Calculated results with some random noise added

Task: estimate the approximate HSE06 hybrid DFT result for F on O's site next to Y on Hf's site in monoclinic HfO2 in P21/c.
Answer: binding energy (energy cost of separating the pair) for F_{O}^+ + Y_{Hf}^0 ⇌ (F_{O}-Y_{Hf})^+ 0.34 eV